Approximate values from a learned model for materials that may not exist (not simulated directly).

ML-r²SCAN run on TmBi₂O₄I (P4/mmm) finished: high-frequency dielectric constant = 5.96
ML-HSE06 run on GeO (germanous oxide) (Pca2₁) finished: high-frequency dielectric constant = 5.18
ML-HSE06 run on FeNbO4 (C2/m) finished: high-frequency dielectric constant = 4.69
ML-HSE06 run on Mg6SnO8 (Fm-3m) finished: high-frequency dielectric constant = 2.99
ML-r²SCAN run on Ca₃Al₂As₄ (C2/m) finished: ε_∞ (r2SCAN) = 8.7
ML-r2SCAN and r2SCAN+rVV10 run on Ba₈Ac₂Te₂S₉ (P2₁/c) finished: high-frequency dielectric constant = 4.89
ML-HSE06 run on Rb₄CaMg₃F₁₂ (R3̄m) finished: high-frequency dielectric constant = 2.03
ML-r²SCAN run on Ba6Mg(CO3)7 (R-3) finished: ε_∞ (r2SCAN) = 2.85
ML-r²SCAN run on In(TeO₃)F (P1̄) finished: high-frequency dielectric constant = 3.71
ML-r²SCAN run on Ba4Nb2O9 (P321) finished: high-frequency dielectric constant = 3.82
ML-HSE06 run on SrCaCuO₂I₂ (P4nc) finished: high-frequency dielectric constant = 4.32
ML-r2SCAN and r2SCAN+rVV10 run on C10H14N8O2 (P-1) finished: high-frequency dielectric constant = 2.94
ML-r²SCAN run on hocartite (Ag₂FeSnS₄) finished: high-frequency dielectric constant = 8.1
ML-HSE06 run on GeSi2S6 (C2/c) finished: high-frequency dielectric constant = 5.12
ML-HSE06 run on CaHfSnO₅ (P1̄) finished: high-frequency dielectric constant = 3.58
ML-r²SCAN run on GdZrF₇ (P2₁) finished: high-frequency dielectric constant = 2.21
ML-r²SCAN run on NdMg₂H₇ (P4₁2₁2) finished: high-frequency dielectric constant = 5.65
ML-HSE06 run on Ba₂MnS₃ (Pnma) finished: high-frequency dielectric constant = 4.86
ML-HSE06 run on Na(C4H4N2)(NO2) (C2/c) finished: high-frequency dielectric constant = 2.51
ML-r²SCAN run on RbAg₂SbS₄ (P3₂21) finished: ε_∞ (r2SCAN) = 5.74
ML-r²SCAN run on Gd₈ZrAlGa₉O₂₉ (P1̄) finished: high-frequency dielectric constant = 4.31
ML-HSE06 run on NaAsSe₂ (Cc) finished: high-frequency dielectric constant = 6.33
ML-r2SCAN and r2SCAN+rVV10 run on AgBiTeSe (P63mc) finished: high-frequency dielectric constant = 17.3
ML-HSE06 run on Ac3RuO7 (Cmcm) finished: high-frequency dielectric constant = 5.07
ML-HSE06 run on RbPbSb (P6₃mc) finished: high-frequency dielectric constant = 11.1
ML-HSE06 run on KTaO₃ (potassium tantalum oxide) (R3̄) finished: high-frequency dielectric constant = 3.22
ML-HSE06 run on Y₂ZnMnO₆ (R3̄) finished: high-frequency dielectric constant = 4.99
ML-HSE06 run on Zn₃GeF₈ (Imm2) finished: high-frequency dielectric constant = 2.37
ML-r²SCAN run on V₂Mo₃O₁₄ (P3) finished: ε_∞ (r2SCAN) = 5.14
ML-r²SCAN run on RbSrF6 (R-3) finished: high-frequency dielectric constant = 2.49
ML-HSE06 run on LaCuBeSi₂S₇ (P3₁) finished: high-frequency dielectric constant = 5.67
ML-r2SCAN and HSE06 run on TbPdTeO₆ (P3̄1c) finished: high-frequency dielectric constant = 4.43